# Predictions of a model fitted to DFT for possibly hypothetical materials (not simulated directly)

compound	symmetry	system	theory	migration barrier Em [eV]
RuN₂ (ruthenium dinitride)	Pnma	migration of the nitrogen vacancy, path: the easiest	ML-r2SCAN on a learned potential's paths	1.54
Mg₃In₂O₆	I4/mmm	magnesium diffusing interstitially, ion charge: 2, path: the easiest	ML-r2SCAN on a learned potential's paths	0.95
Zn2FeO4	P21	Zn migration by the interstitial mechanism, charge: 2, path: the easiest	ML-HSE06 on a learned potential's paths	0.38
Pd	Fm-3m	Pd migration by the interstitial mechanism, path: the easiest	ML-r2SCAN on a learned potential's paths	0.30
ZnO	Fm-3m	Zn migration by the interstitial mechanism, charge: 2, path: the easiest	ML-r2SCAN on a learned potential's paths	0.21
MgCuSe₂	P4̄m2	migration of the magnesium vacancy, ion charge: 2, path: the easiest	ML-HSE06 on a learned potential's paths	0.63
Ga₃AlO₆	R3̄	migration of the oxygen vacancy, ion charge: -2, path: the easiest	ML-r2SCAN on a learned potential's paths	1.40
HfTe3O8	Ia-3	O migration by the vacancy mechanism, charge: -2, path: the easiest	ML-HSE06 on a learned potential's paths	0.59
Ba₂PtIn₂As₃	P6̄m2	migration of the arsenic vacancy, path: the easiest	ML-r2SCAN+rVV10 on a learned potential's paths	1.21
Mg₂TeSe	P4̄m2	magnesium diffusing interstitially, ion charge: 2, path: the easiest	ML-HSE06 on a learned potential's paths	0.63
K2CeCl8	P42mc	Cl migration by the vacancy mechanism, charge: 1, path: the easiest	ML-HSE06 on a learned potential's paths	0.41
Sr₄Mg₉AgRh₃Au₃	Cmm2	gold diffusing interstitially, path: the easiest	ML-r2SCAN on a learned potential's paths	0.66